A fitted model's guesses for known or invented materials (not simulated directly)

ML-r²SCAN run on orthorhombic Ca2Rh2Sn (No. 71) finished: formation energy from the elements = -0.63 eV/atom
ML-r²SCAN+rVV10 run on hexagonal Os2Rh3Au3S6 (No. 187) finished: formation energy from the elements = -0.29 eV/atom